{"compound": "VSc2O4", "space_group": "P-1", "method": "ML-r2SCAN", "conduction-band Fröhlich electron–phonon coupling constant": 2.63}
{"compound": "CrScAsO6", "space_group": "P42nm", "method": "ML-r2SCAN", "frequency of the highest polar LO mode [cm⁻¹]": 791}
{"compound": "AlSb", "space_group": "P4/mbm", "method": "ML-HSE06", "high-frequency polarizability α∞ [Å³ per formula unit]": 10.3}
{"compound": "Cd2GeSiAs4", "space_group": "I-4", "system": "C on As's site, in the growth that favours it most", "method": "ML-r2SCAN+rVV10 with HSE06 band edges", "remark": "further charges may be stable", "defect formation energy ΔHD,q (q = 0, EF = EV) [eV]": 2.95}